Estimated by a model fitted to DFT

Formula  Method  Separation work [J m⁻²]
P6₃/mmc Hf(10-10)/Fm-3m HgPo(100) stack  ML-r2SCAN+rVV10  2.8
Cmcm YGe₃(010)/Cmmm BiTi₈O₇(010) stack  ML-r2SCAN+rVV10  2